Surrogate-model predictions

We ran estimated HSE06 hybrid DFT on an oxygen interstitial adjacent to a barium-on-hafnium substitution (O_i–Ba_Hf) in monoclinic hafnium oxide (remark: shallow levels aren't counted) and found that its (+1/0) level relative to the valence band maximum is 0.84 eV.
We ran ML-predicted HSE06 hybrid DFT on Sc on Al's site next to a vacancy of Al in alpha-Al2O3 in R-3c and found that its pairing energy for Fermi energy at the conduction band edge (energy cost of separating the pair) is 0.21 eV.
When a tellurium-on-silicon substitution adjacent to a manganese-on-silicon substitution (TeSi–MnSi) in 4H-silicon carbide in P63mc, #186 is calculated with ML-predicted HSE06 hybrid DFT, the pairing energy for Fermi energy at mid-gap (energy cost of separating the pair) is 1.11 eV.